amorphous Se74Zr26 oxide was studied in ML-r²SCAN+rVV10 (remark: a learned potential made the glass), where its Young's modulus of elasticity equals 47.9 GPa.